Properties predicted by machine learning for known or invented materials:

amorphous strontium silicon scandium oxide (Si/(Sr+Si+Sc) = 0.42, Sc/(Sr+Si+Sc) = 0.03)
functional: ML-DFT (r2SCAN)
remark: a learned potential made the glass
predicted band gap E_g including band-tail states: 4.13 eV